Crystal & Method & Remark & Static relative permittivity \\
\hline
amorphous 45Ta₂O₅–40Sc₂O₃–15La₂O₃ (mol%) & ML-r2SCAN & a learned potential made the glass & 20.9 \\
amorphous Si26In11Te63 & ML-r2SCAN & a learned potential made the glass & 12.9 \\
amorphous 70.3TiO₂–21.6GeO₂–8.1Ta₂O₅ (mol%) & ML-r2SCAN & a learned potential made the glass & 20.5 \\
amorphous 60Ta₂O₅–24Al₂O₃–16Nb₂O₅ (mol%) & ML-r2SCAN & a learned potential made the glass & 15.4 \\
amorphous 59.3In₂O₃–21.1ZnO–16.3SnO₂–3.3Ga₂O₃ (mol%) & ML-r2SCAN & a learned potential made the glass & 15.7 \\
amorphous Ta91Al9 oxide & ML-r2SCAN & a learned potential made the glass & 17.2 \\
amorphous Zr63Pu37 oxide & ML-r2SCAN & a learned potential made the glass & 21.7 \\
amorphous 62.3P₂O₅–13.2La₂O₃–24.6TiO₂ (mol%) & ML-r2SCAN & a learned potential made the glass & 8.9 \\
amorphous 60.9SnO₂–12.1In₂O₃–24.1ZrO₂–2.9Ga₂O₃ (mol%) & ML-r2SCAN & a learned potential made the glass & 16.2 \\
amorphous C47Ta48N5 at 2.691 g/cm³ & ML-r2SCAN & a learned potential made the glass & 15.7 \\
amorphous 60Ta₂O₅–33.3SiO₂–6.7Al₂O₃ (mol%) & ML-r2SCAN & a learned potential made the glass & 12.9 \\
amorphous Zr79La21 oxide & ML-r2SCAN & a learned potential made the glass & 24.4 \\